# Properties predicted by machine learning for known or invented materials (not calculations)

When amorphous Si0.79Y0.21O1.01N0.59 is calculated with ML-HSE (remark: a learned potential made the glass), the estimated bandgap energy with band tails included is 4.5 eV. We ran an ML model of a dielectric-dependent hybrid+SOC on the Bi0.5La0.5InO3–LaLu0.5In0.5O3 heterointerface, coherently strained to (001)-oriented K0.5Ag0.5TaO3 (remark: this method failed a lab check) and found that its VBO (La0.5Bi0.5InO3 − LaIn0.5Lu0.5O3) is 0.4 eV. When amorphous Al69In22K9 oxide is calculated with ML-r2SCAN+rVV10 (remark: a learned potential made the glass), the material density is 3.9 g/cc. When the silicon–Ge0.59375Si0.40625 heterointerface, coherently strained to (110)-oriented GaAs is calculated with ML-HSE06+SOC (remark: this method failed a lab check), the VBO (Si − Si0.40625Ge0.59375) is -0.3 eV. We ran ML-r2SCAN+rVV10 on the RbNLi2 (111) surface [#11] (from the bulk band edges) and found that its IP is 2.3 eV. We ran ML-r2SCAN+rVV10 with HSE06 band edges on a Be-on-Cl antisite (Be_{Cl}) in Li2BeCl4 [#227] (remark: further charges may be stable) and found that its acceptor ionization energy (-/0) is 4.9 eV. We ran ML-r2SCAN+rVV10 on Cs3B3Se10 [P-1] (at 300 K) and found that its isotopically pure lattice thermal conductivity is 0.5 W/(m·K). When Pb2MgS3 [Im-3] is calculated with ML-r2SCAN+rVV10, the bulk modulus is 61 GPa. When the gallium arsenide–Zn0.6875Cd0.3125S0.625Se0.375 heterointerface, coherently strained to (001)-oriented GaAs is calculated with ML-HSE06+SOC (remark: this method failed a lab check), the VBO (GaAs − Zn0.6875Cd0.3125S0.625Se0.375) is 1.2 eV. We ran ML-r2SCAN and r2SCAN+rVV10 on ScSnSbS5 [Pnma] and found that its static εr is 26. We ran ML-r2SCAN+U and HSE06 on TiSn3O8 [#1] and found that its high-frequency relative permittivity is 4.4. When Pb(111) on SrHfO3(001) (orthorhombic perovskite structure) is calculated with ML-r2SCAN+rVV10 with HSE06 band edges, the n-type barrier height is 2.1 eV.